Rough figures, taken from calculations and perturbed at random

{"compound": "alpha-Al2O3", "system": "fluorine replacing oxygen complexed with an oxygen vacancy (F_O–V_O)", "method": "approximate HSE06", "association energy for (F_O–V_O) (q = +3) formed from F_O (q = +1) + V_O (q = +2) (energy released on pairing) [eV]": -1.16}
{"compound": "4H-SiC", "space_group": "P6_3mc, hexagonal", "system": "boron replacing silicon complexed with oxygen replacing carbon (B_Si–O_C)", "method": "approximate HSE06", "association energy for (B_Si–O_C) (q = 0) formed from B_Si (q = -1) + O_C (q = +1) (energy released on pairing) [eV]": 1.35}